Estimates for ideal, clean interfaces

Task: estimate the ML-estimated r²SCAN+rVV10 result for Fm-3m LaMg3(111) on Pm-3m Sc3InN(111).
Answer: work of separation 2.11 J m⁻²

Task: estimate the ML-estimated r²SCAN+rVV10 result for SiO2(100) [I-42d]/half-Heusler TmNiSb(110).
Answer: work of separation 2.15 J m⁻²

Q: What does ML-estimated r²SCAN+rVV10 give for orthorhombic PtSi(101)/tetragonal NbP(001)?
A: The work of separation is 3.94 J m⁻².

Task: estimate the ML-estimated r²SCAN+rVV10 result for Pm-3m MgAg(110) on Fm-3m Li2Se(110) (remark: this method failed a lab check: work of separation).
Answer: work of separation 0.73 J m⁻²

Q: What does ML-estimated r²SCAN+rVV10 give for cubic Pd3Sn(111)/tetragonal CuAl2(110)?
A: The work of separation is 3.06 J m⁻².

Task: estimate the ML-estimated r²SCAN+rVV10 result for Bi(0001) on Y2SiO5(001) (X2 oxyorthosilicate structure) (remark: this method failed a lab check: a work of adhesion's change between two substrates).
Answer: work of separation 0.43 J m⁻²

Task: estimate the ML-estimated r²SCAN+rVV10 result for P4/nmm ThOTe(001) on I-42d ZnSnAs2(100).
Answer: work of separation 0.37 J m⁻²

Q: What does ML-estimated r²SCAN+rVV10 give for monoclinic Ni5Ge3(110)/tetragonal Fe2B(101)?
A: The work of separation is 3.72 J m⁻².